Estimates for ideal, clean interfaces

{"compound": "P42/mbc SeO2(100) on Pmc21 AlGaN2(100) [wurtzite (11-20)]", "method": "ML-estimated r²SCAN+rVV10", "work of separation [J/m²]": 0.91}
{"compound": "P6/mmm LaCu₂(101̄1) covered by P4/mmm TiAl(101)", "method": "ML-estimated r²SCAN+rVV10", "work of separation [J/m²]": 2.49}
{"compound": "Fm-3m NbN(100) on P-3m1 Co2AlSi2(11-20)", "method": "ML-estimated r²SCAN+rVV10", "work of separation [J/m²]": 2.24}
{"compound": "Fm3̄m Ag(111) covered by Fm3̄m Rh(110)", "method": "ML-estimated r²SCAN+rVV10", "work of separation [J/m²]": 2.84}
{"compound": "Im-3m V(100) on F-43m NbRuSb(100)", "method": "ML-estimated r²SCAN+rVV10", "remark": "this method failed a lab check: work of separation", "work of separation [J/m²]": 3.41}
{"compound": "I4/mcm Ta2B(211) on Fm-3m Pt(100)", "method": "ML-estimated r²SCAN+rVV10", "work of separation [J/m²]": 6.2}
{"compound": "R3̄m KLaO₂(101̄4) covered by Fm3̄m Ag(110)", "method": "ML-estimated r²SCAN+rVV10", "remark": "this method failed a lab check: work of separation", "work of separation [J/m²]": 0.62}
{"compound": "P6/mmm SrPd₅(112̄1) covered by Pm3̄m MgPd(110)", "method": "ML-estimated r²SCAN+rVV10", "work of separation [J/m²]": 2.59}
{"compound": "P212121 BaSiO3(001) on I41/a BaWO4(101)", "method": "ML-estimated r²SCAN+rVV10", "work of separation [J/m²]": 0.66}
{"compound": "Fm-3m Th(111) on P63/mmc Ru(10-10)", "method": "ML-estimated r²SCAN+rVV10", "work of separation [J/m²]": 4.63}
{"compound": "I4̄2d SiO₂(110) covered by Im3̄m Mo(100)", "method": "ML-estimated r²SCAN+rVV10", "remark": "this method failed a lab check: work of separation", "work of separation [J/m²]": 2.35}
{"compound": "Fm3̄m ThN(100) covered by Cmcm HfSi₂(021)", "method": "ML-estimated r²SCAN+rVV10", "work of separation [J/m²]": 2.04}
{"compound": "Fm-3m Al(110) on I-42d CdSnP2(100)", "method": "ML-estimated r²SCAN+rVV10", "remark": "this method failed a lab check: work of separation", "work of separation [J/m²]": 1.2}
{"compound": "I4̄2m Ag₂BaGeS₄(110) covered by Pnma SrCaGe(001)", "method": "ML-estimated r²SCAN+rVV10", "work of separation [J/m²]": 1.48}
{"compound": "P6₃mc InN(112̄0) covered by P6₃/mmc NbSe₂(0001)", "method": "ML-estimated r²SCAN+rVV10", "remark": "this method failed a lab check: work of separation", "work of separation [J/m²]": 0.58}
{"compound": "R3̄m Bi₃Se₄(0001) covered by I4₁/amd YSi₂(103)", "method": "ML-estimated r²SCAN+rVV10", "work of separation [J/m²]": 0.71}
{"compound": "Ibam Ti6Ge5(010) on Fd-3m Ge(100)", "method": "ML-estimated r²SCAN+rVV10", "remark": "this method failed a lab check: work of separation", "work of separation [J/m²]": 2.1}
{"compound": "Pm3̄m FeNi₃(111) covered by Fm3̄m PaN(100)", "method": "ML-estimated r²SCAN+rVV10", "work of separation [J/m²]": 3.74}
{"compound": "Pm3̄m RuAl(100) covered by P6₃/mmc Ru(0001)", "method": "ML-estimated r²SCAN+rVV10", "work of separation [J/m²]": 5.24}
{"compound": "Pnma BaCu₂Se₂(001) covered by Fm3̄m Pb(111)", "method": "ML-estimated r²SCAN+rVV10", "remark": "this method failed a lab check: work of separation", "work of separation [J/m²]": 1.12}
{"compound": "Fddd TiSi2(111) on Fm-3m Pt(111)", "method": "ML-estimated r²SCAN+rVV10", "work of separation [J/m²]": 4.37}
{"compound": "Pm3̄n Nb₃Au(100) covered by I4/m Nb₅Te₄(110)", "method": "ML-estimated r²SCAN+rVV10", "work of separation [J/m²]": 1.86}
{"compound": "P63/mmc Os(10-10) on Fm-3m CoSi2(110)", "method": "ML-estimated r²SCAN+rVV10", "work of separation [J/m²]": 5.17}
{"compound": "I4/mcm Mo₅Si₃(100) covered by Pm3̄m HoRh(110)", "method": "ML-estimated r²SCAN+rVV10", "work of separation [J/m²]": 3.47}